Estimated by a model fitted to DFT

| Compound | Theory | Remark | Work of separation [J/m²] |
|---|---|---|---|
| Ni3S2 (10-11)/CrN (100) stack | ML-r2SCAN+rVV10 | this method failed a lab check: work of separation | 1.57 |
| Sc2C (0001)/Bi4Se3 (0001) stack | ML-r2SCAN+rVV10 | - | 2.6 |
| P6/mmm YCu5(10-10) on P4/mbm Mo3B2(100) | ML-r2SCAN+rVV10 | - | 3.44 |
| Nb3Ge (110)/Ru (0001) stack | ML-r2SCAN+rVV10 | - | 4.92 |
| Fm-3m Pd(110) on P21/c Sr2B2O5(100) | ML-r2SCAN+rVV10 | this method failed a lab check: work of separation | 0.93 |
| Fe (110) bonded to MoO3 (100) | ML-r2SCAN+rVV10 | this method failed a lab check: a work of adhesion's change between two substrates | 1.68 |
| BaAgP (10-10)/ZrS2 (0001) stack | ML-r2SCAN+rVV10 | - | 0.55 |
| Nb(110) on Mo2N(101) (anti-anatase structure) | ML-r2SCAN+rVV10 | this method has passed no lab check, and failed one on pairs that react | 4.69 |
| Ga (010) bonded to NaF (110) | ML-r2SCAN+rVV10 | this method failed a lab check: a work of adhesion's change between two substrates | 0.35 |
| P63/m Si3N4(0001) on P-3m1 AgScSe2(10-10) | ML-r2SCAN+rVV10 | - | 1.75 |
| AgBr (110)/Sr2NBr (10-14) stack | ML-r2SCAN+rVV10 | - | 1.05 |
| Pm-3m RuAl(100) on P-3m1 PtSe2(0001) | ML-r2SCAN+rVV10 | - | 2.46 |
| SrGa4 (101)/Co2FeAl (100) stack | ML-r2SCAN+rVV10 | - | 3.34 |
| Nb3Al2C (100)/Nb4N5 (001) stack | ML-r2SCAN+rVV10 | - | 3.46 |
| RuO2 (100)/Ni3Ge (100) stack | ML-r2SCAN+rVV10 | - | 2.91 |
| NaInS2 (10-14)/MgS (100) stack | ML-r2SCAN+rVV10 | - | 0.34 |
| V2AlC (0001)/Ti5Se4 (110) stack | ML-r2SCAN+rVV10 | - | 2.51 |
| Na3Sb (0001)/BeO2H2 (011) stack | ML-r2SCAN+rVV10 | - | 0.55 |
| La10Si8O3 (10-10)/PrHg (111) stack | ML-r2SCAN+rVV10 | - | 1.74 |
| Ta2B (001)/LaRh (010) stack | ML-r2SCAN+rVV10 | - | 2.94 |
| P63/mmc Co(0001) on Pm-3n Nb3Sn(111) | ML-r2SCAN+rVV10 | - | 3.62 |
| Y5Ge3 (10-10)/PtCoO2 (01-12) stack | ML-r2SCAN+rVV10 | - | 3.45 |
| LaBi (100)/ScAlN2 (010) [wurtzite (10-10)] stack | ML-r2SCAN+rVV10 | this method failed a lab check: work of separation | 1.06 |
| Fm-3m DyH2(110) on Im-3m Ta(110) | ML-r2SCAN+rVV10 | - | 2.43 |
| bcc W (110)/Ta6S (10-1) stack | ML-r2SCAN+rVV10 | - | 4.79 |
| Ta2N (11-2-1)/TaB (111) stack | ML-r2SCAN+rVV10 | - | 4.45 |
| HfRu (100)/CoSi (100) stack | ML-r2SCAN+rVV10 | - | 4.9 |
| FeB (110)/W5Si3 (110) stack | ML-r2SCAN+rVV10 | - | 4.34 |
| Immm Na2PtO2(011) on Fm-3m SnF3(111) | ML-r2SCAN+rVV10 | - | 1.2 |
| In (001)/HfC (100) stack | ML-r2SCAN+rVV10 | - | 1.6 |
| Ca3Ti2O7 (100)/AlP (100) stack | ML-r2SCAN+rVV10 | - | 1.77 |
| GeSe (100)/BeO (10-10) stack | ML-r2SCAN+rVV10 | - | 0.38 |